Machine-learning estimates, not calculations

PtTe(0001) (R-3m)/YSi(001) (Cmcm) interface by ML-r2SCAN+rVV10 -> interfacial work of separation 1.13 J/m2
Ce(001)/Sc-terminated ScB2(0001) stack by ML-r2SCAN+rVV10 (remark: this method has passed no lab check, and failed one on pairs that react) -> interfacial work of separation 2.06 J/m2
Tl(0001) on TiO2(101) (rutile structure) by ML-r2SCAN+rVV10 (remark: this method failed a lab check: a work of adhesion's change between two substrates) -> interfacial work of separation 0.56 J/m2
CoAl2O4(111) (Fd-3m)/Zn2PN3(100) (Cmc21) interface by ML-r2SCAN+rVV10 -> interfacial work of separation 1.27 J/m2